Estimated by a model fitted to DFT

polar orthorhombic HfO2 [Pca21], nearest-neighbour configuration of a single O interstitial and the Mg_Hf substitutional defect
functional: ML-predicted HSE06
energy released by the reaction Mg_Hf(0) + O_i(+1) → Mg_Hf–O_i(+1): 1.76 eV

Hf0.5Zr0.5O2 in hafnia's polar orthorhombic form, with Hf and Zr in alternate (001) planes, Sr occupying one Hf site next to a single Te atom replacing O
functional: ML-estimated HSE06
binding energy (positive if they attract) (Fermi level at the conduction band's bottom): 0.17 eV

ZrSiO4 [I41/amd], Te migration by the vacancy mechanism, zircon-type, on O's site, paired with a vacancy of O, charge 0
functional: surrogate HSE06
diffusion barrier: 4.45 eV

c-BN, interstitial K paired with a K atom at an interstitial site
functional: ML-HSE06
binding energy for K_i(+1) + K_i(+1) → K_i–K_i(+2): -0.62 eV

sinoite (Si2N2O), one Ag atom in place of a host Si atom directly beside a single B atom replacing Si
functional: estimated HSE06
binding energy of the neutral pair: 1.21 eV

diamond (C), Ge on C's site next to Ni on C's site
functional: ML-HSE06
complex binding energy for total charge 0: -0.18 eV

3C-SiC [F-43m], beryllium atom occupying a silicon site paired with a Pt_C substitution
functional: surrogate HSE06
remark: shallow levels aren't counted
ε(+2/+1) − E_V: 0.74 eV

diamond cubic Si [Fd-3m], interstitial Li next to interstitial vanadium (V, which isn't a vacancy)
functional: ML-HSE06
remark: shallow levels aren't counted
ε(+1/+2) − E$_{v}$: 0.53 eV

wurtzite AlN, complex of S on the N site and interstitial O
functional: ML-estimated HSE06
energy released by the reaction S_N(+1) + O_i(-2) → S_N–O_i(-1): 1.43 eV

wurtzite GaN [P63mc], Se_N-Cl_i pair
functional: ML-estimated HSE06
energy lowering upon pairing, Se_N(+1) + Cl_i(+1) → Se_N–Cl_i(+2): -0.56 eV

cubic Sc2O3 [Ia-3], single Mn atom replacing Sc as a nearest neighbour of Mn at an interstitial site
functional: ML-estimated HSE06
remark: shallow levels aren't counted
transition level above valence band (+2/+1): 2.31 eV

rutile GeO2, S atom occupying an O site beside As replacing an O atom
functional: ML-HSE06
remark: shallow levels aren't counted
E(0/-1) − E_VBM: 2.55 eV

rock-salt MgO, Na-on-Mg substitution adjacent to the Fe interstitial
functional: ML-estimated HSE06
neutral-state association energy: 5.25 eV

alpha-Al2O3, Cu on Al's site next to Fe on Al's site
functional: estimated HSE06
remark: shallow levels aren't counted
distance of the -1/-2 level below the conduction band: 4.1 eV

crystalline InGaZnO4, with Ga and Zn ordered in rows, single Sc atom replacing In and a vacant O site side by side
functional: estimated HSE06
energy released by the reaction Sc_In(0) + v_O(+2) → Sc_In–v_O(+2): 0.01 eV

CdTe, S_Te + V_Te complex, q = +2, zinc-blende
functional: ML-estimated HSE06
rate-limiting migration barrier: 1.13 eV

monoclinic ZrO2 [P21/c], Ca_Zr-Se_O complex
functional: estimated HSE06
binding energy for E_F pinned at the host's own trapped hole's level: 1.58 eV

bixbyite In2O3 [Ia-3], nearest-neighbor pair of a Co interstitial and a V_In vacancy
functional: estimated HSE06
binding energy at E_F = mid-gap: 2.46 eV

beta-Si3N4, single Ti atom replacing Si and the Ti-on-Si substitution side by side
functional: ML-HSE06
complex binding energy, Ti_Si(0) + Ti_Si(0) → Ti_Si–Ti_Si(0): 0.09 eV

romarchite (SnO), Cd_Sn substitutional defect and substitutional Cd on the Sn site side by side
functional: ML-HSE06
fixed-charge binding energy (q = -2): 0.2 eV

diamond-cubic Ge [Fd-3m], P on Ge's site next to interstitial vanadium (V, which isn't a vacancy)
functional: ML-HSE06 hybrid DFT
remark: shallow levels aren't counted
donor ionization energy (1+/0): 0.2 eV

cubic BAs [F-43m], single Li interstitial directly beside the Li_B substitutional defect
functional: estimated HSE06
binding energy (positive if they attract) (Li_B(-1) + Li_i(+1) → Li_B–Li_i(0)): 1.19 eV

CuAu-I ordered InGaAs2, 1NN complex of the Ta_In substitutional defect with Cd occupying one In site, an ordered alloy
functional: surrogate HSE06
fixed-charge binding energy for Cd_In(-1) + Ta_In(+2) → Cd_In–Ta_In(+1): 0.52 eV